These calculated values have been blurred a little, so none is exact.

Modelling substitutional N on the As site at the Al0.25Ga0.75As/GaAs(001) interface (1.56 × 10¹⁴ atoms per square centimeter) with approximate hybrid DFT (HSE06), one finds that the shift of the band offsets (Al0.25Ga0.75As less GaAs) is about 0.0 eV.
For a Σ3(111) grain boundary in W with its roomy atom taken out and its tight atom taken out, approximate r2SCAN (Ansatz, relaxing) gives the segregation energy per defect as about -3.31 eV.
The entry for Sn replacing Ga or In at the interface of In0.25Ga0.75N grown on GaN(0001) (2.85 × 10¹⁴ atoms per square centimeter) records the approximate DFT (r2SCAN) partition energy (inside In0.25Ga0.75N less inside GaN) as about -0.26 eV.
Approximate hybrid DFT (HSE06) binding energy (positive if they attract) (between neutral defects) for a Sn–Sn defect pair (Sn_Ge–Sn_Ge) in Ge: about -0.11 eV.
With approximate hybrid DFT (HSE06), the metastable transition level above valence band (0/-1) for an O–O defect pair (O_i–O_i) in A-type La2O3 is 2.1 eV.
In approximate hybrid DFT (HSE06), the metastable transition level below conduction band (+6/+5) associated with C on O's site next to interstitial Li in monoclinic HfO2 (P21/c) (remark: C_O–Li_i(+5) may not be converged) is about 4.71 eV.
Density functional theory with approximate hybrid DFT (HSE06) puts the binding energy (positive if they attract) (between neutral defects) for Mg on B's site next to a vacancy of N in h-BN (P63/mmc) at about 6.2 eV.
As for the Ge1−xSnx (x = 0.0625)/Si1−xGex (x = 0.4375) interface, (001) orientation, at the in-plane lattice constant of Ge, the hole barrier from the first layer into the second with approximate HSE06+SOC comes out at 0.47 eV.
The top of the highest hop in which the guest moves for migration of the Mg_Be–v_Be pair in wurtzite BeO (P63mc, No. 186, charge state -2), according to approximate DFT (r2SCAN), is 0.51 eV.
The value we adopt for the approximate hybrid DFT (HSE06) segregation energy (from the interior of Si) of Br (interstitial) at the boundary between the Si0.75Ge0.25 layer and the underlying Si(001) (1.69 × 10¹⁴ atoms per square centimeter) (remark: the alloy is an ordered stand-in) is about -0.16 eV.
For the migration barrier (along [0 0 1]) of Ca_i diffusion in polar orthorhombic HfO2 (Pca21, No. 29, charge state +2) (remark: r2SCAN's barrier changed by +0.47 eV from the smaller supercell to the larger, so it may not be converged in the cell's size), approximate DFT (r2SCAN) yields about 2.49 eV.
For the binding energy (positive if they attract) (C_O(-2) + Ti_Hf(0) → C_O–Ti_Hf(-2)) of a C–Ti defect pair (C_O–Ti_Hf) in baddeleyite-type HfO2, approximate hybrid DFT (HSE06) yields about 0.93 eV.
Here the binding energy (positive if they attract) (Fermi level at the conduction band's bottom) for a Mg–Si defect pair (Mg_Ga–Si_Ga) in monoclinic Ga2O3 is given by approximate hybrid DFT (HSE06) as about 0.45 eV.
The approximate DFT (r2SCAN) value of the transition level above valence band (-1/-2) for an Au–Fe defect pair (Au_Si–Fe_i) in Si (remark: at or just beyond a band edge in HSE06) is about 0.7 eV.
Turning to a gallium selenide/hafnium nitride chloride heterobilayer (remark: this method failed a lab check: barrier for holes), the approximate r2SCAN+rVV10 with HSE06 band edges hole barrier from the lower sheet into the upper amounts to -0.8 eV.
Approximate DFT (r2SCAN) upper bound on the migration barrier (in all three dimensions) for migration of the F_O–v_O pair in rhombohedral LiTaO3 (R3c, No. 161, charge state +1): 2.12 eV.
